Calculated results with some random noise added

With approximate HSE06, we obtain for substitutional B on the Ge site in the first coordination shell of interstitial F in zinc-blende SiGe (an ordered alloy) (remark: B_Ge–F_i(0) can rearrange into a lower defect; B_Ge–F_i can rearrange into a lower defect; F_i can rearrange into a lower defect) a binding energy evaluated at mid-gap of -0.01 eV. With approximate HSE06, we obtain for the first-neighbour pair formed by the Sr_Hf substitutional defect and substitutional Al on the Hf site in HfO2 (space group Pca21) (remark: the host may rearrange around Al_Hf–Sr_Hf(+3); the host may rearrange around Al_Hf–Sr_Hf(0)) a E(+3/0) − E_VBM of 1.18 eV. With approximate HSE06, we obtain for the Sn-on-In substitution and O substituting for P side by side in zinc-blende InP (space group F-43m) a transition level for +2/0 relative to the VBM of 0.63 eV. Calculations on an Y atom occupying a La site in hexagonal La2O3 (space group P-3m1) with approximate HSE06 yield a ε(+1/0) measured down from the conduction band edge of 5.16 eV.